## FeP₂(101) with a cubic LaAlO₃(110) overlayer
ML-r²SCAN+rVV10 results
remark: this method failed a lab check
work of separation W_sep: 1.46 J/m^2

## face-centered cubic rhodium, isolated Mo solute atom
ML-DFT-r2SCAN results
ΔH_sol (elemental solute reference): -1.04 eV

## TlMgBr₃ (space group Pc), neutral V_Br, Br-rich
ML-r²SCAN+rVV10 results
E_f: 3.40 eV

## GdHfAu₄ (space group F-43m), (100) slab
ML-RPBE results
adsorption energy of atomic oxygen at the GGA-RPBE level: -1.81 eV

## Sr₂CoGa₃ (space group P6₃/mmc)
ML-DFT-r2SCAN results
rigidity modulus: 35.3 GPa

## a-La-Al-O-N (cation ratio La:Al = 66:34, N/(N+O) = 0.78)
ML-DFT-r2SCAN results
remark: a learned potential made the glass
static dielectric constant ε_0: 25.3

## CaGeSiO₅ (space group C2/c)
ML-DFT-HSE06 results
estimated energy gap: 5.74 eV

## a-Ca-Zr-Hf-Na-O-N (cation ratio Ca:Zr:Hf:Na = 32:29:21:18, N/(N+O) = 0.48)
ML-r²SCAN+rVV10 results
remark: a learned potential made the glass
Young's modulus of elasticity: 95 GPa

## YScAu₂Si₂ (space group Cm)
ML-DFT-r2SCAN results
rigidity modulus: 57 GPa

## ZrNb₄S₈ (space group P6₃/mmc), sulfur vacancy (V_S) diffusion, path: the easiest
ML-r²SCAN on a learned potential's paths results
migration barrier: 2.22 eV

## film of TaB(010) on cubic CdS(111)A
ML-r²SCAN+rVV10 with HSE06 band edges results
remark: this method failed a lab check
electron injection barrier: 0.14 eV

## HfO₂–LaTa interface
ML-DFT-r2SCAN results
remark: a learned potential made the glass
unrelaxed W_ad: 2.83 J/m^2